Wherever a method is named below, the value is a machine-learned estimate of what it would give, not a calculation or measurement. Some random noise has been added.

At the ML-predicted r2SCAN level, the segregation energy per dopant atom for an extra vanadium atom between lattice sites at the interface that germanium(110) forms with silver (fcc) (remark: an idealized interface) is -1.7 eV.
The entry for silver(001)/β-gallia-structured gallium oxide (100) with an amount of Ti equivalent to 3/4 ML between film and substrate (remark: this method failed a lab check: a work of adhesion's change between two substrates) records the ML-predicted r²SCAN+rVV10 relaxed separation work (lower of the values for leaving the impurity on the film or on the substrate) as 1.6 J m-2.
The ML-predicted HSE06 binding energy (positive if they attract) (between neutral defects) for the C_i–Sc_Si complex in beta-Si3N4 is 2.1 eV.
Turning to the defect in diamond-cubic germanium made by adding the Al interstitial to a monovacancy with one B substituted in its first shell (remark: all defects neutral), the ML-predicted HSE06 interstitial trapping energy amounts to about 6.05 eV.
Estimated minimum segregation energy (interface minus semiconductor interior, at the most favourable site) for the zirconium monogermanide/silicon(111) interface with the F interstitial (remark: an idealized interface) (ML-predicted r2SCAN): -1.33 eV.
Note on H at an interstitial site at the plane of contact between ScZn and silicon(001) (remark: an idealized interface): interfacial segregation energy with ML-predicted r2SCAN is -1.41 eV.
If ML-predicted HSE06 is used for an As substitutional on O paired with a Pt interstitial defect in zircon-type HfSiO$_4$, the resulting binding energy (energy released on pairing) for neutral defects is 5.72 eV.
